Y3AuIn3 (space group C2/m) | ML-DFT-r2SCAN | E_form -0.70 eV/atom
La5SbTe4 (space group P3m1) | ML-r2SCAN+rVV10 | E_form -1.77 eV/atom